Properties predicted by machine learning for possibly hypothetical materials.

When amorphous Ga0.8Sn0.2O1.37N0.15 on GaN is calculated with ML-r2SCAN with hybrid band edges (remark: a learned potential made the glass; this method failed a lab check), the conduction band offset of Ga<sub>0.8</sub>Sn<sub>0.2</sub>O<sub>1.37</sub>N<sub>0.15</sub> with respect to GaN is -0.41 eV.
We ran ML-r2SCAN with hybrid band edges on amorphous AlPrO3 on 4H-SiC (remark: a learned potential made the glass; this method failed a lab check; 4f levels left out) and found that its conduction band offset of AlPrO<sub>3</sub> with respect to 4H-SiC is 0.72 eV.